formula	symmetry	system	method	remark	result
InSn2Sb3	I4/mmm	-	ML-r²SCAN+rVV10	-	ΔHf -0.01 eV per atom
tetragonal Al₅PSb₄	I4̄	(132) slab	ML-r²SCAN+rVV10	-	E_vac − E_VBM 5.25 eV
rhombohedral Cl₃MoNa₂O₁₂Tm	R3m	-	ML-r2SCAN meta-GGA	-	ε∞ 2.92
Zn(0001) on LaAlO3(10−14) (rhombohedral perovskite structure)	-	-	ML-r²SCAN+rVV10	this method failed a lab check	work of interfacial separation per unit area 0.77 J m⁻²
P-62m Pd2Si(11-21) on P42/mnm ZnSb2O6(100)	-	-	ML-r²SCAN+rVV10	this method failed a lab check	interface separation energy 1.99 J m⁻²
cubic Cu₁₆Mg₆Sb₇	Fm3̄m	(331) slab	ML-r2SCAN meta-GGA	-	E_surf 0.74 J m⁻²
monoclinic Cs₄Cu₂F₂₀Pb₃	Pm	-	ML-r2SCAN meta-GGA	-	me* 1.40 m_e
tetragonal CsPt₆Rb	I4₁/amd	(103) slab	ML-r²SCAN+rVV10	-	E_vac − EF 3.35 eV
trigonal Cu₃PdSi₅	P3₂21	(0001) slab	ML-RPBE	-	E_ads of CO (RPBE) -0.36 eV
monoclinic Dy₂Hf₃O₁₉Te₂Th₆	C2/c	V_O	ML-DD-RSH-CAM	further charges may be stable; 4f levels left out	(0/+) thermodynamic transition level above the valence band edge 2.24 eV
orthorhombic perovskite-type yttrium orthoaluminate (100)–cadmium(0001) interface	-	-	ML-r²SCAN+rVV10 with HSE06 band edges	-	n-SBH 3.03 eV
rhombohedral Ag₃Pd₂₂Sn₂Y₁₂	R3m	-	ML-r2SCAN meta-GGA	-	bulk modulus 111 GPa